Surrogate-model predictions

ML-HSE06 predicts that Re at a site normally held by Zr as a nearest neighbour of Si substituting for Zr in baddeleyite (ZrO2) (remark: shallow levels aren't counted) has a transition level above valence band (0/-1) of 4.63 eV. ML-HSE06 predicts that a single Hf vacancy adjacent to one W atom in place of a host Hf atom in polar orthorhombic HfO2 has a pair binding energy (W_Hf(0) + v_Hf(-4) → W_Hf–v_Hf(-4)) of 0.19 eV. estimated HSE06 predicts that a complex of Si substituting for O and a V_O vacancy in α-quartz SiO2 in P3221 has a binding energy in the neutral charge state of 1.37 eV. estimated r2SCAN predicts that As atom at an interstitial site with charge +5 in GeO2 (α-quartz) has a migration barrier of 1.6 eV.